The room-temperature ML-estimated elastic constant C33 of CuSe0.95S0.05 is 46.7 GPa.